# Properties predicted by machine learning for known or invented materials (not first-principles results)

When triclinic Ca2Nb4Sn2Sb2O19 (P-1) is calculated with ML-DFT (r2SCAN), the total (electronic + ionic) dielectric constant is 39.
When monoclinic MgSb2F8 (P21/m) is calculated with ML-r2SCAN and r2SCAN+rVV10, the total (electronic + ionic) dielectric constant is 9.
When ZnInAsTe (Pmn21) is calculated with ML-r2SCAN+rVV10, the total (electronic + ionic) dielectric constant is 13.
We ran ML-r2SCAN and HSE06 on triclinic Ce7Cu7Bi2Te15S2 (P-1) and found that its total (electronic + ionic) dielectric constant is 30.
When tetragonal Fe2RuPtF12 (P4/nbm) is calculated with ML-r2SCAN and HSE06, the total (electronic + ionic) dielectric constant is 7.
When triclinic BaSiS3 (P-1) is calculated with ML-r2SCAN and r2SCAN+rVV10, the total (electronic + ionic) dielectric constant is 11.
We ran ML-r2SCAN+U, with HSE06's ε∞ on tetragonal LiBiO2 (I41/amd) and found that its total (electronic + ionic) dielectric constant is 81.
We ran ML-r2SCANh on trigonal Sc2NpO6 (P321) and found that its total (electronic + ionic) dielectric constant is 19.
We ran ML-r2SCAN+U, with PBEsol+U's ε∞ on orthorhombic FeTi2TaO8 (Cmmm) and found that its total (electronic + ionic) dielectric constant is 122.
We ran ML-r2SCANh on monoclinic Al8CuAg7Hg16S32 (P21) and found that its total (electronic + ionic) dielectric constant is 14.
When triclinic AlHfBO5 (P-1) is calculated with ML-DFT (r2SCAN), the total (electronic + ionic) dielectric constant is 13.
We ran ML-r2SCAN+U and HSE06 on Fe2Ti2O7 (P-1) and found that its total (electronic + ionic) dielectric constant is 27.